Machine-learning estimates, not calculations

{"compound": "zinc-blende ZnTe", "system": "interstitial vanadium diffusion, charge state +2", "method": "ML-r2SCAN meta-GGA", "migration barrier [eV]": 1.25}
{"compound": "InGaZnO4", "space_group": "P2/m", "system": "Ge-for-In substitution neighboring an O-on-Ga antisite, an ordered alloy", "method": "estimated HSE06 hybrid DFT", "remark": "shallow levels aren't counted", "trap level Et − Ev (2+/1+) [eV]": 1.91}
{"compound": "monoclinic HfO2", "space_group": "P21/c", "system": "Nb-for-Hf substitution neighboring a Ti-for-Hf substitution", "method": "ML-predicted HSE06 hybrid DFT", "binding energy Eb for Nb_{Hf}^• + Ti_{Hf}^× → (Nb_{Hf}-Ti_{Hf})^• (positive = bound) [eV]": 0.08}
{"compound": "zinc-blende ZnSe", "space_group": "F-43m", "system": "Ca-for-Zn substitution neighboring a K-for-Zn substitution", "method": "ML-predicted HSE06 hybrid DFT", "binding energy Eb for Ca_{Zn}^× + K_{Zn}′ → (Ca_{Zn}-K_{Zn})′ (positive = bound) [eV]": -0.04}
{"compound": "alpha-Al2O3", "space_group": "R-3c", "system": "Be interstitial defect neighboring a N interstitial defect", "method": "ML-HSE06 hybrid DFT", "binding energy Eb for Be_{i}^•• + N_{i}′ → (Be_{i}-N_{i})^• (positive = bound) [eV]": 2.31}
{"compound": "rhombohedral LaAlO3", "system": "interstitial Ge diffusion, charge state +2", "method": "surrogate r2SCAN meta-GGA", "migration barrier [eV]": 1.59}
{"compound": "tungstenite (WS2)", "space_group": "P63/mmc", "system": "N-for-S substitution neighboring a P-for-W substitution", "method": "ML-predicted HSE06 hybrid DFT", "binding energy Eb for Fermi level in the middle of the gap (positive = bound) [eV]": -0.54}
{"compound": "wurtzite ZnO", "space_group": "P63mc", "system": "Sr-for-Zn substitution neighboring a Zn self-interstitial", "method": "estimated HSE06 hybrid DFT", "binding energy Eb for Sr_{Zn}^× + Zn_{i}^•• → (Sr_{Zn}-Zn_{i})^•• (positive = bound) [eV]": 0.38}
{"compound": "CuAu-I ordered InGaAs2", "space_group": "P-4m2", "system": "Al on Ga's site next to Zn on In's site, an ordered alloy", "method": "estimated HSE06 hybrid DFT", "binding energy Eb for Fermi level in the middle of the gap (positive = bound) [eV]": -0.02}
{"compound": "C", "space_group": "Fd-3m", "system": "substitutional Al dopant neighboring a Ni interstitial defect", "method": "ML-predicted HSE06 hybrid DFT", "binding energy Eb for neutral pair from neutral constituents (positive = bound) [eV]": 3.29}
{"compound": "monoclinic Ga2O3", "system": "Al-for-Ga substitution neighboring a Nb-for-Ga substitution", "method": "ML-HSE06 hybrid DFT", "binding energy Eb for Al_{Ga}^× + Nb_{Ga}^•• → (Al_{Ga}-Nb_{Ga})^•• (positive = bound) [eV]": 0.04}
{"compound": "wurtzite BeO", "system": "interstitial Ge diffusion, charge state 0", "method": "ML-predicted HSE06 hybrid DFT", "migration barrier [eV]": 1.09}